Machine-learning estimates for real and hypothetical materials

Formula, Symmetry, Case, Method, Remark, Result
tetragonal BaTe₂(112)/trigonal Pr₂O₃(0001) interface, -, -, ML-r2SCAN+rVV10 with HSE06 band edges, 4f levels left out, valence offset (film less substrate) 2.6 eV
Gd2Ni2Se3, I-4, -, ML-DFT-r2SCAN, -, shear modulus 35 GPa
FeCoP₄O₁₂, "Fdd2, orthorhombic", temp. 300 K, ML-r2SCAN+U, -, isotopically pure lattice thermal conductivity 1.3 W/(m K)
AlAs0.75Sb0.25/In0.25Al0.3125Ga0.4375As0.25Sb0.75 on InAs(001), -, -, ML-HSE06 + spin-orbit coupling, this method failed a lab check, electron barrier from the first layer into the second 0.1 eV
SrGaPO₄F₂, "P2₁/c, monoclinic", temp. 300 K, ML-r2SCAN+U, -, isotopically pure lattice thermal conductivity 1.9 W/(m K)
HgDyCsTe₃(010) slab, "Cmcm, orthorhombic", -, ML-DFT-r2SCAN, 4f levels left out, ionization potential 2.8 eV
Si0.71875Ge0.28125/Al0.625Ga0.375As on GaAs(001), -, -, ML-HSE06 + spin-orbit coupling, this method failed a lab check, hole barrier from the first layer into the second 0.4 eV
amorphous Be₀.₉In₀.₁O₁.₀₅ on top of InAs, -, -, ML-r2SCAN with hybrid band edges, a learned potential made the glass; this method failed a lab check, electron barrier 3.3 eV
junction between HgₓZn₁₋ₓSe (x = 0.3125) and CdS₁₋ₓTeₓ (x = 0.3125) (substrate: InP(110)), -, -, ML-HSE06 + spin-orbit coupling, this method failed a lab check, electron barrier from the first layer into the second 0.3 eV
Mo₃V(100) slab, "Fm3̄m, cubic", -, ML-DFT (LDA), -, surface energy 3.6 J/m2
Pd₂GdO₄(100) slab, "Cmmm, orthorhombic", -, ML-DFT-PBEsol, -, work function 5.2 eV
crystalline TaRe gate electrode on amorphous HfO₂, -, -, ML-DFT-r2SCAN, a learned potential made the glass, unrelaxed work of separation 3.4 J/m²
Cu₈CrS₃O₁₂, "P2₁/c, monoclinic", -, ML-DFT-r2SCAN, -, static dielectric constant 9
Ba12Ni3Ge3Mo6W2, P3m1, -, ML-DFT-r2SCAN, -, plasma frequency 1.7 eV
Na7La8Ge3S14N5, R3m, -, ML-DFT-r2SCAN, -, electron effective mass 1.1 m_e
AlCdAsSe, "R3m, rhombohedral", Cd-site In (In_{Cd}), ML-DFT-HSE06, further charges may be stable, transition level above valence band (+1/0) 2.0 eV